At the ML-r2SCAN+rVV10 level, rhombohedral Cs4HgAs2 [R-3m] shows a formation energy of -0.56 eV per atom.
At the ML-r2SCAN level, cubic Ti3FeRh4 [Pm-3m] shows a mean linear thermal expansion at 300 K of 8.9 ppm/K.
According to ML-r2SCAN, tetragonal YAcO2Se (101) [P4mm] has an ionization energy of 4.19 eV.
According to ML-r2SCAN+rVV10 with HSE06 band edges, a SrGa4(112)/Sr2SnS4(010) stack (remark: this method failed a lab check) has an electron barrier of 1.10 eV.
According to ML-r2SCAN+rVV10, the indium–molybdenum anti-site defect pair in hexagonal InMo3Te3 [P63/m] (charge: 0) has an energy to exchange two nearby atoms of 4.64 eV.
At the ML-r2SCAN+rVV10 with HSE06 band edges level, Se_P in monoclinic ordered Cd0.125Zn0.875P2 [Pc] (remark: further charges may be stable) shows a transition level above valence band (0/-1) of 1.61 eV.
According to ML-r2SCAN, a dilute Mo solute in Cu [Fm-3m] has a heat of solution from its element of 2.04 eV.
According to ML-r2SCAN, crystalline Sb3TiN4/amorphous Al2O3 (remark: a learned potential made the glass; this method failed a lab check) has an effective work function of 4.07 eV.
At the ML-r2SCAN+rVV10 level, W(110) on YB6(111) (calcium hexaboride structure) (remark: this method failed a lab check) shows a work of separation of 3.49 J/m².
According to ML-r2SCAN, monoclinic ordered Ba0.75Ca2.25Si0.5Sn1.5As4 [C2/c] has a predicted band gap of 0.95 eV.
At the ML-r2SCAN level, Hf dissolved in Cu at 650 K shows a free energy of segregation to grain boundaries of -0.84 eV.
According to ML-r2SCAN+rVV10, a-In0.67Sn0.21Ge0.12O1.67 (remark: a learned potential made the glass) has a formation energy of -1.77 eV/atom.